Machine-learning estimates, not calculations

Zn2SnO4(010) [spinel (110)] grown on CsGeI3(11-20)
functional: surrogate r2SCAN+rVV10
work of separation (WoS): 0.46 J/m²